1. fcc aluminum(100) deposited on orthorhombic Sr3GeO(010): ML-r²SCAN+rVV10 with HSE06 band edges (remark: this method failed a lab check) Φ_Bn 0.80 eV
2. cubic PdCu3(100) deposited on orthorhombic lanthanum chromite (100): ML-r²SCAN+rVV10 with HSE06 band edges (remark: this method failed a lab check) Φ_Bn 2.09 eV
3. cubic yttrium dihydride (111) deposited on anti-Ruddlesden–Popper Ca4Bi2O(001): ML-r²SCAN+rVV10 with HSE06 band edges (remark: this method failed a lab check) Φ_Bn 0.22 eV
4. trigonal tantalum hemicarbide (10-10) deposited on tetragonal platinum(II) sulfide (101): ML-r²SCAN+rVV10 with HSE06 band edges (remark: this method failed a lab check) Φ_Bn 0.79 eV
5. Fm-3m ZrB12(100) on R-3m CdCN2(01-12): ML-r²SCAN+rVV10 with HSE06 band edges (remark: this method failed a lab check) Φ_Bn 1.60 eV
6. cubic MgPd(100) deposited on tetragonal neodymium oxybromide (001): ML-r²SCAN+rVV10 with HSE06 band edges (remark: this method failed a lab check; 4f levels left out) Φ_Bn 1.53 eV
7. P63/mcm Ta5N6(10-10) on P21/c Ca3WO6(001): ML-r²SCAN+rVV10 with HSE06 band edges (remark: this method failed a lab check) Φ_Bn 0.52 eV
8. bcc molybdenum(110) deposited on hexagonal potassium antimonide (10-11): ML-r²SCAN+rVV10 with HSE06 band edges (remark: this method failed a lab check) Φ_Bn -0.21 eV
9. Pm-3m FeCo(110) on Pnma CaSnO3(100): ML-r²SCAN+rVV10 with HSE06 band edges (remark: this method failed a lab check) Φ_Bn 0.30 eV
10. fcc gold(100) deposited on spinel magnesium scandium sulfide (100): ML-r²SCAN+rVV10 with HSE06 band edges (remark: this method failed a lab check) Φ_Bn 0.47 eV
11. rhombohedral LiPb(01-12) deposited on monoclinic zinc diarsenide (100): ML-r²SCAN+rVV10 with HSE06 band edges (remark: this method failed a lab check) Φ_Bn 0.47 eV
12. MAX-phase Zr2InN(0001) deposited on rhombohedral Sb2Te2Se(0001): ML-r²SCAN+rVV10 with HSE06 band edges (remark: this method failed a lab check) Φ_Bn -0.29 eV